crystal, space group, case, theory, result
Al4Ge3O12, C2/m, -, ML-DFT-HSE06, magnetization M 0.000 μB/atom
Ge2Te3, "P-31m, no. 162", V_Te^{0} defect, ML-r2SCAN+D4, net moment change per monovacancy (ΔM_vac) -0.001 μ_B